| Compound | Symmetry | Theory | Incompressibility [GPa] |
|---|---|---|---|
| Ca3Pd2Pt | P4/mmm | ML-r²SCAN | 66 |
| Si2B5P5C2 | Cmm2 | ML-r²SCAN | 181 |